Machine-learning estimates, not calculations

surrogate HSE06 hybrid DFT run on baddeleyite (O2Zr), calcium-for-zirconium substitution next to a tin-for-zirconium substitution finished: E_bind (energy released on pairing) for neutral defects = 0.41 eV
surrogate HSE06 hybrid DFT run on alpha-quartz SiO2 (P3221), K on Si's site next to Li on Si's site (remark: shallow levels aren't counted) finished: (4−/3−) level relative to the valence band maximum = 4.97 eV
ML-estimated HSE06 hybrid DFT run on beta-Ga2O3 (C2/m), In on Ga's site next to interstitial Mn finished: E_bind (energy released on pairing) for (In(Ga)–Mn(i))²⁺ from In(Ga)⁰ + Mn(i)²⁺ = -0.06 eV
ML-estimated HSE06 hybrid DFT run on zinc-blende AsGa (No. 216), zinc-for-gallium substitution next to a chlorine interstitial defect (remark: shallow levels aren't counted) finished: (−/0) level relative to the valence band maximum = 1.08 eV
ML-predicted r2SCAN meta-GGA run on GeO2 (P3121), Ag migration by the interstitial mechanism, α-quartz, charge +2 finished: migration barrier = 0.28 eV
ML-HSE06 hybrid DFT run on YOF (R-3m), N migration by the interstitial mechanism, rhombohedral, charge -1 finished: migration barrier = 1.63 eV
surrogate HSE06 hybrid DFT run on alpha-BeO, cadmium-for-beryllium substitution next to antisite oxygen on the beryllium sublattice (remark: shallow levels aren't counted) finished: (+/2+) level relative to the valence band maximum = 1.51 eV
estimated HSE06 hybrid DFT run on Ge-I, gallium on a lattice site next to zinc on a lattice site finished: E_bind (energy released on pairing) for neutral defects = -0.11 eV
ML-HSE06 hybrid DFT run on cubic In2O3, lithium-for-indium substitution next to a lithium-for-indium substitution finished: E_bind (energy released on pairing) for (Li(In)–Li(In))⁺ from Li(In)⁰ + Li(In)⁺ = 1.61 eV
ML-predicted HSE06 hybrid DFT run on wurtzite AlN (P63mc), Y on Al's site next to interstitial Al (remark: shallow levels aren't counted) finished: (+/2+) level relative to the valence band maximum = 3.66 eV
ML-predicted HSE06 hybrid DFT run on beta-N4Si3 (No. 176), indium-for-silicon substitution next to an iron interstitial defect finished: E_bind (energy released on pairing) for Fermi energy at the conduction band edge = -0.49 eV
estimated HSE06 hybrid DFT run on monoclinic HfO2, carbon interstitial defect next to a chromium interstitial defect finished: E_bind (energy released on pairing) for (C(i)–Cr(i))⁺ from C(i)⁰ + Cr(i)⁺ = 1.22 eV
estimated HSE06 hybrid DFT run on cubic Y2O3 (Ia-3), Ca on Y's site next to interstitial Cu finished: E_bind (energy released on pairing) for (Ca(Y)–Cu(i))²⁻ from Ca(Y)⁻ + Cu(i)⁻ = -0.07 eV
ML-HSE06 hybrid DFT run on 3C-SiC (F-43m), O on C's site next to interstitial Cl finished: E_bind (energy released on pairing) for Fermi energy at the conduction band edge = 2.53 eV
estimated HSE06 hybrid DFT run on alpha-Al2O3 (No. 167), scandium-for-aluminum substitution next to a silicon-for-aluminum substitution finished: E_bind (energy released on pairing) for Fermi energy at the valence band edge = -0.12 eV
estimated HSE06 hybrid DFT run on zinc-blende GaSb, oxygen-for-antimony substitution next to a carbon interstitial defect (remark: shallow levels aren't counted) finished: (−/+) level's depth below the conduction band minimum = 0.34 eV
ML-predicted HSE06 hybrid DFT run on diamond cubic Si (No. 227), zinc on a lattice site next to a manganese interstitial defect finished: E_bind (energy released on pairing) for (Zn(Si)–Mn(i))⁺ from Zn(Si)⁻ + Mn(i)²⁺ = 2.03 eV
surrogate r2SCAN meta-GGA run on LaAlO3 (R-3c), Br migration by the interstitial mechanism, rhombohedral, charge -1 finished: migration barrier = 1.28 eV
estimated HSE06 hybrid DFT run on zircon-type HfO4Si, nitrogen-for-oxygen substitution next to a cobalt interstitial defect finished: E_bind (energy released on pairing) for (N(O)–Co(i))⁷⁺ from N(O)⁵⁺ + Co(i)²⁺ = -2.6 eV
ML-r2SCAN meta-GGA run on InGaAs2 (P-4m2), Mo migration by the interstitial mechanism, ordered zinc-blende, charge +1 finished: migration barrier = 0.66 eV
surrogate HSE06 hybrid DFT run on Cu2O (No. 224), germanium-for-copper substitution next to a chlorine interstitial defect finished: E_bind (energy released on pairing) for neutral defects = 1.48 eV
ML-HSE06 hybrid DFT run on anatase (O2Ti), molybdenum-for-titanium substitution next to a titanium vacancy (remark: shallow levels aren't counted) finished: (2−/2+) level relative to the valence band maximum = 1.66 eV
surrogate r2SCAN meta-GGA run on rock-salt MgO, diffusion of the Lu(Mg)-V(Mg) complex, 1- charge state finished: migration barrier = 3 eV
ML-estimated HSE06 hybrid DFT run on HfZrO4 (Pc), Fe on Zr's site next to La on Hf's site, an ordered alloy finished: E_bind (energy released on pairing) for (Fe(Zr)–La(Hf))⁴⁻ from Fe(Zr)³⁻ + La(Hf)⁻ = -0.15 eV
surrogate HSE06 hybrid DFT run on zircon (O4SiZr), hafnium-for-silicon substitution next to a silicon vacancy (remark: shallow levels aren't counted) finished: (0/+) level relative to the valence band maximum = 0.73 eV
surrogate r2SCAN meta-GGA run on ZnTe (F-43m), C migration by the interstitial mechanism, zinc-blende, charge 0 finished: migration barrier = 0.56 eV
ML-predicted HSE06 hybrid DFT run on InGaZnO4 (P2/m), O on Zn's site next to Ti on Ga's site, an ordered alloy (remark: shallow levels aren't counted) finished: (0/+) level relative to the valence band maximum = 2.41 eV
ML-predicted HSE06 hybrid DFT run on cubic diamond (C), boron on a lattice site next to a chlorine interstitial defect finished: E_bind (energy released on pairing) for (B(C)–Cl(i))⁺ from B(C)⁻ + Cl(i)⁺ + h⁺ = 2.04 eV
ML-HSE06 hybrid DFT run on hexagonal GaN, aluminum-for-gallium substitution next to a lanthanum-for-gallium substitution (remark: shallow levels aren't counted) finished: (0/+) level relative to the valence band maximum = 0.22 eV
ML-r2SCAN meta-GGA run on fcc Ni, diffusion of the C(Ni)-V(Ni) complex finished: migration barrier = 1.23 eV
surrogate r2SCAN meta-GGA run on zinc-blende CdTe, diffusion of interstitial antimony, 1+ charge state finished: migration barrier = 0.55 eV
estimated HSE06 hybrid DFT run on cubic AsB (No. 216), hafnium-for-boron substitution next to a lutetium-for-boron substitution finished: E_bind (energy released on pairing) for Fermi energy at the valence band edge = 0.08 eV